Estimates from a network trained on simulations (not first-principles results):

When orthorhombic Sr2Er3Mg7(130) (Cccm, orthorhombic) is calculated with ML-r²SCAN, the WF is 3.16 eV.
We ran ML-r²SCAN on orthorhombic Sc4SnBiO(001) (Cmcm, orthorhombic) and found that its WF is 3.27 eV.